# Surrogate-model predictions (not calculations)

ML-r2SCAN+rVV10 predicts that Ni(NH2)F [P2_12_12_1] has a G of 30.6 GPa.
ML-r2SCAN+rVV10 gives C34H30N2NiO12 [P-1] an effective mass (holes) of 12.2 m₀.
ML-r2SCAN+rVV10 with HSE06 band edges gives Ho(10-10) on top of NaBr(100) (remark: this method failed a lab check; 4f levels left out) an electron Schottky barrier of 0.64 eV.
ML-r2SCAN+D3 predicts that non-crystalline Te0.81Se0.19 (remark: a learned potential made the glass) has an energy of formation (E_form) of 0.10 eV per atom.
ML-r2SCAN+rVV10 gives ordered Mg0.25Cd0.75S [P6_3mc] a bulk modulus of 62 GPa.
ML-HSE06 hybrid DFT gives Sr2InAlO5 [Pbcm] (remark: without LO-TO splitting) a top zone-centre optical mode of 841 cm-1.
ML-r2SCAN+rVV10 predicts that BeGe2P2 [P2] has a m_e* of 0.36 m₀.
ML-r2SCAN meta-GGA predicts that the Li2Ga3SbO8 (1 0 0) surface [P4_332] has an IP of 6.30 eV.
ML-r2SCAN meta-GGA gives amorphous Hf55Si45 oxynitride with 31% N (remark: a learned potential made the glass) a static dielectric constant ε_0 of 13.5.
ML-r2SCAN+rVV10 with HSE06 band edges predicts that Na(110) bonded to MgTiO3(0001) (ilmenite type) has an electron Schottky barrier of 0.59 eV.
ML-RPBE predicts that the GaSi4C4N (0 1 0) surface [Cmc2_1] has an energy of chlorine adsorption with the revised Perdew–Burke–Ernzerhof (RPBE) functional of -0.82 eV.
ML-r2SCAN meta-GGA predicts that HfMo2Mn9 [Cm] has a bulk modulus of 94 GPa.
an ML model of the study of a defect (r2SCAN+rVV10, against HSE06's band edges) predicts that bromine on the selenium site in InSe [P6_3/mmc] (remark: further charges may be stable) has a defect formation energy E_f (E_F at midgap, most favorable chemical potentials) of 0.50 eV.
ML-r2SCAN meta-GGA predicts that largely disordered Ca3Ba on amorphous HfO2 (remark: a learned potential made the glass) has an unrelaxed work of separation of 2.89 J/m².
ML-r2SCAN+rVV10 with HSE06 band edges gives Ir(110) on top of Bi2Al4O9(010), coincidence cell 4 (remark: this method failed a lab check) an electron Schottky barrier of 1.41 eV.
ML-r2SCAN meta-GGA predicts that non-crystalline silicon aluminum oxynitride (Al/(Si+Al) = 0.11, N/(N+O) = 0.06) (remark: a learned potential made the glass) has a predicted E_g (with band tails) of 4.54 eV.
ML-r2SCAN+rVV10 predicts that MoP(0001) grown on Cu(110), coincidence cell 3 (remark: this method failed a lab check) has a work per unit area to separate the interface into two free surfaces of 4.00 J/m².
ML-HSE06 hybrid DFT predicts that silicon on the aluminum site in ordered Ga0.5Al0.5N [P3m1] (remark: further charges may be stable) has a donor level (0/1+) above E_v of 4.21 eV.
ML-r2SCAN meta-GGA gives ordered Ti2Ge0.5Si0.5C [P-6m2] a bulk modulus of 171 GPa.
ML-r2SCAN+rVV10 predicts that the Sc(0001)/phosphorene monolayer contact has an unrelaxed work of separation W_sep of 4.81 J/m².
ML-r2SCAN+rVV10, quasi-harmonic to first order predicts that BeS [F-43m] has an α_V/3 at room temperature (r2SCAN) of 6.4 ×10⁻⁶ K⁻¹.
ML-r2SCAN meta-GGA predicts that ordered Na0.5Li0.5PaNO2 [P2_1/c] has a bulk modulus of 103 GPa.
ML-r2SCAN+rVV10 gives the PtTe/ZrSe2 monolayer contact an unrelaxed work of separation W_sep of 0.30 J/m².
ML-r2SCAN meta-GGA predicts that BaNb5Cu2Pd4Au8 [Imm2] has a predicted VBM–CBM gap of 0.00 eV.
ML-HSE06 hybrid DFT gives the KCu2(MnO4)2(OH)2 (2 0 -1) surface [C2/m] (from the bulk band edges) an IP of 7.62 eV.
ML-r2SCAN+rVV10 predicts that Be(0001) bonded to MoN(0001) (δ-MoN type) (remark: this method failed a lab check) has a reversible work per unit area to separate the interface into two free surfaces of 3.31 J/m².
ML-r2SCAN+rVV10 with HSE06 band edges predicts that a film of BaTi2O5(001) on GaAs(110) has a VBO (film − the substrate) of -2.23 eV.
ML-r2SCAN+rVV10 on a learned potential's paths gives interstitial indium diffusion in ordered InSb0.75As0.25 [P-43m] (path: the easiest) an E_m of 0.70 eV.
ML-HSE06 hybrid DFT gives tellurium on the germanium site in CdGeP2 [Pna2_1] (remark: further charges may be stable) an acceptor level (1−/0) above E_v of 1.72 eV.
ML-r2SCAN meta-GGA gives Ta4InP2Au3 [C2/m] a predicted VBM–CBM gap of 0.00 eV.
ML-r2SCAN with HSE06 band edges gives N on O's site in CaZrV2O8 [I-4m2] (remark: further charges may be stable) an acceptor level (1−/0) above E_v of 1.98 eV.
ML-r2SCAN meta-GGA predicts that Zn2GeO4 [P4_322] (remark: without LO-TO splitting) has a top zone-centre optical mode of 713 cm-1.